Estimated by a model fitted to DFT

Within ML-predicted r2SCAN+rVV10, Cu₃Au (111) (Pm3̄m) on top of ZrO₂ (100) (P4₂/nmc) (remark: this method failed a lab check: work of separation) is found to have a separation work of 1.03 J m⁻².
Within ML-predicted r2SCAN+rVV10, NdB₆ (111) (Pm3̄m) on top of Th (100) (Fm3̄m) is found to have a separation work of 2.26 J m⁻².
I4/mmm Mn3Ga(001) on Imma Zn2SnO4(001) [spinel (100)] was studied in ML-predicted r2SCAN+rVV10 (remark: this method failed a lab check: work of separation), where its separation work equals 2.23 J m⁻².
Within ML-predicted r2SCAN+rVV10, Pnma SrGd2O4(100) on F-43m BAs(111)A is found to have a separation work of 0.73 J m⁻².
Pm-3m BaZrO3(110) on Fd-3m Ca2Ta2O7(110) was studied in ML-predicted r2SCAN+rVV10, where its separation work equals 1.41 J m⁻².
Zr₅Al₃C (101̄0) (P6₃/mcm) on top of SrHfO₃ (001) (Pnma) was studied in ML-predicted r2SCAN+rVV10 (remark: this method failed a lab check: work of separation), where its separation work equals 1.8 J m⁻².
Zr₅Si₃ (101̄0) (P6₃/mcm) on top of CsS (011) (Immm) was studied in ML-predicted r2SCAN+rVV10 (remark: this method failed a lab check: work of separation), where its separation work equals 1.86 J m⁻².
Within ML-predicted r2SCAN+rVV10, Ta₂GaC (0001) (P6₃/mmc) on top of NdGa₂ (0001) (P6/mmm) is found to have a separation work of 3.67 J m⁻².
I-42d CuInSe2(110) on I-42d ZnGeAs2(110) was studied in ML-predicted r2SCAN+rVV10, where its separation work equals 1.33 J m⁻².
WSi₂ (001) (I4/mmm) on top of TlInS₂ (0001) (P6₃/mmc) was studied in ML-predicted r2SCAN+rVV10 (remark: this method failed a lab check: work of separation), where its separation work equals 0.53 J m⁻².
TbHg (100) (Pm3̄m) on top of CrB (111) (Cmcm) was studied in ML-predicted r2SCAN+rVV10, where its separation work equals 3.28 J m⁻².
the rutile-structured IrO₂ (110)–CuAu (101) interface was studied in ML-predicted r2SCAN+rVV10 (remark: this method has passed no lab check, and failed one on pairs that react), where its ideal work of separation (W_sep) equals 1.93 J m⁻².